Machine-learning estimates, not calculations

Within ML-estimated hybrid DFT (HSE06), a Ti–Cu defect pair (Ti_{Hf}–Cu_{i}) in m-HfO2 (remark: shallow levels aren't counted) is found to have a transition level above valence band (0/-1) of 4.95 eV.